Estimates for ideal, clean interfaces

Task: estimate the ML-r2SCAN+rVV10 result for Im-3m W(110) on Imm2 Cu2SnTe3(010).
Answer: work of separation W$_{sep}$ 2.16 J/m2

Task: estimate the ML-r2SCAN+rVV10 result for Pm-3m CsPbBr3(110) on Pnma LaInO3(001).
Answer: work of separation W$_{sep}$ 0.75 J/m2

Task: estimate the ML-r2SCAN+rVV10 result for F-43m CuI(110) on P42/mnm MgF2(110).
Answer: work of separation W$_{sep}$ 0.21 J/m2

Q: What does ML-r2SCAN+rVV10 give for the Ag$_{2}$F(01$\bar{1}$1) [P$\bar{3}$m1]/ZnF$_{2}$(100) [P4$_{2}$/mnm] interface (remark: this method failed a lab check: work of separation)?
A: The work of separation W$_{sep}$ is 0.6 J/m2.

Q: What does ML-r2SCAN+rVV10 give for the Nb$_{3}$Sn(111) [Pm$\bar{3}$n]/WSi$_{2}$(110) [I4/mmm] interface?
A: The work of separation W$_{sep}$ is 3.98 J/m2.

Task: estimate the ML-r2SCAN+rVV10 result for a film of Nb(110) on TaSi$_{2}$(11$\bar{2}$1) (remark: this method has passed no lab check, and failed one on pairs that react).
Answer: work of separation W$_{sep}$ 4.17 J/m2

Task: estimate the ML-r2SCAN+rVV10 result for P-6m2 NbN(10-10) on P6/mmm ScB2(11-20).
Answer: work of separation W$_{sep}$ 2.81 J/m2

Q: What does ML-r2SCAN+rVV10 give for the MoC(10$\bar{1}$0) [P$\bar{6}$m2]/Pt(100) [Fm$\bar{3}$m] interface?
A: The work of separation W$_{sep}$ is 5.64 J/m2.

Q: What does ML-r2SCAN+rVV10 give for TiAl(101) on MgTiO3(10−14) (ilmenite structure) (remark: this method failed a lab check: a work of adhesion's change between two substrates)?
A: The work of separation W$_{sep}$ is 1.67 J/m2.

Q: What does ML-r2SCAN+rVV10 give for the Cu$_{3}$Al(100) [Pmmn]/NbN(10$\bar{1}$0) [P$\bar{6}$m2] interface?
A: The work of separation W$_{sep}$ is 2.02 J/m2.

Q: What does ML-r2SCAN+rVV10 give for the NdCd(111) [Pm$\bar{3}$m]/Hf$_{2}$Si(001) [I4/mcm] interface?
A: The work of separation W$_{sep}$ is 2.71 J/m2.

Task: estimate the ML-r2SCAN+rVV10 result for the Mg(0001) [P6$_{3}$/mmc]/VIr$_{3}$(111) [Pm$\bar{3}$m] interface.
Answer: work of separation W$_{sep}$ 3.26 J/m2